Note: every value here is a machine-learned estimate of the named method's result; none was calculated or measured. Some random noise has been added.

Next is the amorphous La0.9Ga0.1O1.5/SiGe(001) interface with tellurium on the Si sublattice (remark: an idealized interface; a learned potential made the glass), where ML-r²SCAN puts the interfacial dopant segregation energy at -1.5 eV.
Question: For the niobium adatom in the first coordination shell of a single boron adatom in 1L-MoTe2, what is the binding energy (neutral pair relative to its separate neutral parts, positive if bound) in ML-HSE06? Answer: 0.9 eV.
Going by ML-HSE06, the pairwise binding energy for a single arsenic atom replacing W and an extra copper atom on the monolayer in adjacent positions in the 1L-WS2 lattice (remark: all defects neutral) should be 2.3 eV.
ML-HSE06 | the vacancy-dopant cluster MgV in α-Ge with an interstitial sodium atom attached | interstitial binding energy (relative to the existing neutral cluster and a distant neutral interstitial, positive if bound) | 1.8 eV
As for arsenic occupying one Si site in the interfacial region of Ti3Rh5/Si(110) (remark: an idealized interface), the segregation energy per atom (most stable interface position minus a position inside the semiconductor) with ML-r²SCAN comes out at about -0.8 eV.
For ZrN(110) coated with Cr(110), with chlorine at a coverage of 0.19 ML at the boundary (remark: not checked against measurements), the relaxed work of separation (impurity left on the energetically preferred surface) expected from ML-r²SCAN is 0.84 J m⁻².
Evaluating the bulk-to-interface segregation energy for arsenic substituting for Si at the boundary between SiGe3(001) and a film of amorphous Y0.9Hf0.1O1.55 (remark: an idealized interface; a learned potential made the glass) with ML-r²SCAN gives 0.0 eV.
Note that the ML-r²SCAN work of separation (relaxed separated slabs minus the joined interface, per unit area, with the impurity on its preferred side) for the Au(111)/RuO2(110) junction incorporating 9.4 atoms of carbon per square nanometre (remark: not checked against measurements) is 0.2 J m⁻².
The predicted impurity-modified work of separation for Zr-terminated ZrB2(0001) coated with Pd(111), with sulfur at 0.22 monolayer coverage at the boundary (remark: this method has passed no lab check, and failed one on pairs that react), using ML-r²SCAN+rVV10, is about 3.0 J m⁻².
Note on Fe on Si's site next to Mn on Si's site in diamond cubic Si (Fd-3m): binding energy (positive if they attract) (between neutral defects) with ML-HSE06 is 1.7 eV.
For the Ba-Ni pair (Ba_Si–Ni_Si) in diamond cubic Si (Fd-3m), we find the ML-HSE06 binding energy (positive if they attract) (between neutral defects) to be 1.73 eV.
System: the interface between Nb(110) and MgTiO3(10-14) containing phosphorus at a dose of 9.3e14 cm^-2 (remark: this method failed a lab check: a work of adhesion's change between two substrates); functional: ML-r²SCAN+rVV10; film-substrate work of separation (including relaxation, with the impurity remaining on the surface where it is more stable): 0.64 J m⁻².
For antimony substituting for Ge at the buried interface of WSi2 (MoSi2 type)-covered Ge(001) (remark: an idealized interface), the best-site segregation energy (interface minus semiconductor interior) at the ML-r²SCAN level of theory is about -1.5 eV.
The ML-HSE06 binding energy (neutral defects, > 0 is attractive) for Br on Si's site next to interstitial Zr in zinc-blende SiGe (F-43m, an ordered alloy) is about 2.4 eV.
According to ML-r²SCAN, the work of separation (relaxed, with the impurity staying on whichever surface gives the lower energy) for the Sn(100)/YF3(010) junction incorporating carbon at an areal density of 4.5 nm^-2 (remark: not checked against measurements) equals 0.2 J m⁻².
System: aluminum on the Si sublattice at the interface of La3In on SiGe(110) (remark: an idealized interface); functional: ML-r²SCAN; segregation energy: -0.7 eV.
With exchange and correlation described by ML-HSE06, the binding energy (drop in energy from two distant neutral defects to one neutral pair) for a pair of adjacent defects in 1L-WS2 comprising antimony substituting for S and tellurium at a site normally held by S is about 0.2 eV.
The pair binding energy (neutral defects, energy released on pairing) that ML-HSE06 assigns to the B-As pair (B(Al)–As(N)) in 2H-AlN is 1.8 eV.
